Machine-learning estimates, not calculations

Crystal & Method & Remark & Work of separation [J/m²] \\
\hline
Im$\bar{3}$m Cr(110)/Pnma P$_{2}$O$_{5}$(100) stack & ML-r2SCAN+rVV10 & this method failed a lab check: work of separation & 0.44 \\